Estimated by a model fitted to DFT

[ML-r2SCAN+rVV10] BaMg2Sb2 (10-11) [P-3m1] with a PtSi (100) [Pnma] overlayer (remark: this method failed a lab check: work of separation): work of separation = 1.31 J/m²
[ML-r2SCAN+rVV10] Pr2O3 (110) [Ia-3] with a Be (0001) [P63/mmc] overlayer (remark: this method failed a lab check: work of separation): work of separation = 1.34 J/m²
[ML-r2SCAN+rVV10] RbHoS2 (0001) [R-3m] with an YSi2 (10-10) [P6/mmm] overlayer (remark: this method failed a lab check: work of separation): work of separation = 0.26 J/m²
[ML-r2SCAN+rVV10] AlB2 (10-11) [P6/mmm] with an YGa2 (10-11) [P6/mmm] overlayer: work of separation = 1.87 J/m²
[ML-r2SCAN+rVV10] AgCd2GaS4 (100) [Pmn21] with an InGaSb2 (100) [P-4m2] [zincblende (110)] overlayer: work of separation = 0.55 J/m²
[ML-r2SCAN+rVV10] Mo (110) [Im-3m] with a Nb (100) [Im-3m] overlayer: work of separation = 4.76 J/m²
[ML-r2SCAN+rVV10] Zr (10-11) [P63/mmc] with a Na (110) [Im-3m] overlayer: work of separation = 1.27 J/m²
[ML-r2SCAN+rVV10] B-ended HfB2 (0001)–Tl (0001) interface (remark: this method has passed no lab check, and failed one on pairs that react): work of separation = 1.94 J/m²
[ML-r2SCAN+rVV10] Pd7Se2 (001) [P21/c] with a Pd7Se4 (010) [P21212] overlayer: work of separation = 2.22 J/m²
[ML-r2SCAN+rVV10] Ga(010) on HfSi(111) (FeB structure) (remark: this method has passed no lab check, and failed one on pairs that react): work of separation = 2.26 J/m²
[ML-r2SCAN+rVV10] Al (111) [Fm-3m] with a Pd2Ge (10-10) [P-62m] overlayer: work of separation = 3.02 J/m²
[ML-r2SCAN+rVV10] LuNbO4 (010) [C2/c] with a LuTaO4 (010) [P2/c] overlayer: work of separation = 2.09 J/m²